Output of a DFT surrogate for known or invented materials:

ML-r2SCAN+rVV10 shifted to the HSE06 gap predicts that CsLiMoS4 (space group P21/m) has a Δn at 589 nm of 0.129.
ML-r2SCAN+U shifted to the HSE06 gap gives Ba4(As4O13)(AsO4)(As2O7) (space group P1) a Δn at 589 nm of 0.209.
ML-r2SCAN+rVV10 shifted to the HSE06 gap predicts that ordered Sc2Te1.5Se1.5 (space group Cm) has a Δn at 589 nm of 0.45.
ML-r2SCAN+rVV10 shifted to the HSE06 gap predicts that C12H20N2O6 (space group P-1) has a Δn at 589 nm of 0.200.
ML-r2SCAN shifted to the HSE06 gap gives Cu4HfS8Tl4Zr (space group C2) a Δn at 589 nm of 0.143.
an ML model of an independent-particle absorption spectrum (r2SCAN, shifted to HSE06's gap) predicts that CdLa2O2Se2 (space group P42/nmc) has a Δn at 589 nm of 0.067.
ML-r2SCAN+rVV10 shifted to the HSE06 gap predicts that Au2Bi2Cs3Na (space group P4/mcc) has a Δn at 589 nm of 1.41.
ML-r2SCAN shifted to the HSE06 gap predicts that CoO3Sc (space group C2/m) has a Δn at 589 nm of 0.148.